Values estimated by a neural network for known or invented materials:

Within ML-r2SCAN, the CoPt–amorphous HfO2 interface (remark: a learned potential made the glass; this method failed a lab check) is found to have an effective work function of 4.8 eV.